Machine-learning estimates, not calculations

cubic LiZn(100) on top of hexagonal K3Bi(0001); ML-r2SCAN+rVV10 (remark: this method failed a lab check: work of separation); work of separation: 0.55 J/m^2
monoclinic NbAs2(001) on top of hexagonal MoSe2(0001); ML-r2SCAN+rVV10 (remark: this method failed a lab check: work of separation); work of separation: 0.93 J/m^2
cubic ScS(100) on top of tetragonal CaHI(001); ML-r2SCAN+rVV10 (remark: this method failed a lab check: work of separation); work of separation: 0.23 J/m^2
NaCl-type TbAs(100) on top of hexagonal NbN(10-12); ML-r2SCAN+rVV10; work of separation: 2.65 J/m^2
anti-ThCr2Si2-type La2BiO2(103) on top of rhombohedral NiS(10-11); ML-r2SCAN+rVV10; work of separation: 1.2 J/m^2
orthorhombic NiGe(001) on top of hexagonal BeO(10-10); ML-r2SCAN+rVV10 (remark: this method failed a lab check: work of separation); work of separation: 0.6 J/m^2
Fd-3m LiZn(111) on F-43m AlP(111)A; ML-r2SCAN+rVV10 (remark: this method failed a lab check: work of separation); work of separation: 1.47 J/m^2
Pnma NiGe(101) on P42/mmc PtS(112); ML-r2SCAN+rVV10 (remark: this method failed a lab check: work of separation); work of separation: 2.23 J/m^2
cubic YH2(111) on top of rhombohedral Ga3PO7(11-20); ML-r2SCAN+rVV10 (remark: this method failed a lab check: work of separation); work of separation: 2.57 J/m^2
I4/m Ti4O5(100) on Cmcm ZrSi(111); ML-r2SCAN+rVV10; work of separation: 2.24 J/m^2
cubic GaN(100) on top of cubic LiBr(100); ML-r2SCAN+rVV10; work of separation: 0.94 J/m^2
zircon-type HfSiO4(110) on top of tetragonal Cu2CdSiTe4(001); ML-r2SCAN+rVV10; work of separation: 0.35 J/m^2
cubic YPt3(110) on top of trigonal HfTe2(0001); ML-r2SCAN+rVV10; work of separation: 1.53 J/m^2
hexagonal Ta4AlC3(0001) on top of hexagonal Nb2GaC(0001); ML-r2SCAN+rVV10; work of separation: 5.95 J/m^2
tetragonal Nb4O5(100) on top of orthorhombic Nb2B3(010); ML-r2SCAN+rVV10; work of separation: 4.29 J/m^2
rhombohedral LaAlO3(11-20) on top of cubic TbNiSb(110); ML-r2SCAN+rVV10; work of separation: 1.49 J/m^2
orthorhombic PtGe(101) on top of tetragonal CoGa3(111); ML-r2SCAN+rVV10; work of separation: 2.26 J/m^2
cubic FeRh(100) on top of rhombohedral Sb2Te2Se(0001); ML-r2SCAN+rVV10 (remark: this method failed a lab check: work of separation); work of separation: 1.84 J/m^2
orthorhombic RuSb2(010) on top of orthorhombic Ba3P4(110); ML-r2SCAN+rVV10; work of separation: 0.86 J/m^2
body-centered cubic Nb(100) on top of hexagonal Tb(10-11); ML-r2SCAN+rVV10; work of separation: 2.91 J/m^2
B2 TlCl(110) on top of cubic YNiBi(110); ML-r2SCAN+rVV10; work of separation: 1.08 J/m^2
tetragonal MnGa(001) on top of hexagonal Sr(0001); ML-r2SCAN+rVV10; work of separation: 1.96 J/m^2
Os(0001)/baddeleyite-structured HfO2(001) interface; ML-r2SCAN+rVV10 (remark: this method failed a lab check: a work of adhesion's change between two substrates); work of separation: 1.57 J/m^2
monoclinic Co2Al9(101) on top of cubic GeTe(110); ML-r2SCAN+rVV10 (remark: this method failed a lab check: work of separation); work of separation: 1.66 J/m^2